Surrogate-model predictions

Task: estimate the ML-predicted HSE06 result for K substituting for Al paired with interstitial H in wurtzite AlN (P63mc).
Answer: binding energy of the complex formed via K_Al(0) + H_i(+1) → K_Al–H_i(+1) 1.6 eV

Q: What does ML-predicted HSE06 give for tungsten at a zinc site next to yttrium on the zinc site in InGaZnO4 (P2/m) (an ordered alloy)?
A: The binding energy (positive if they attract) (between neutral defects) is -0.05 eV.

Q: What does ML-estimated HSE06 give for a hafnium atom occupying a tungsten site paired with an extra, interstitial lithium atom in bulk 2H-WSe2 (remark: shallow levels aren't counted)?
A: The 0/-1 level relative to the VBM is 0.17 eV.

Task: estimate the ML-predicted HSE06 result for the Mn_i defect and interstitial Mn on neighbouring sites in bulk hexagonal BN.
Answer: binding energy (positive if they attract) (Mn_i(+1) + Mn_i(+1) → Mn_i–Mn_i(+2)) 0.01 eV

Q: What does surrogate HSE06 give for a single S atom replacing C with an extra Co atom between lattice sites as its nearest neighbour in 4H-SiC (remark: shallow levels aren't counted)?
A: The transition level below conduction band (+3/+2) is 1.81 eV.

Q: What does ML-HSE06 give for a Te atom occupying an O site paired with a Na interstitial in orthorhombic Si2N2O?
A: The binding energy with the Fermi level at mid-gap is 0.43 eV.

Q: What does estimated r2SCAN give for interstitial B diffusion in HfO2 (Pca21) (polar orthorhombic, charge -3)?
A: The energy barrier for diffusion (excluding formation) is 1.35 eV.

Q: What does ML-HSE06 give for Ta in place of one Hf atom beside P replacing a Zr atom in HfZrO4 (Pc) (an ordered alloy) (remark: shallow levels aren't counted)?
A: The depth of the 0/-1 level below the CBM is 0.86 eV.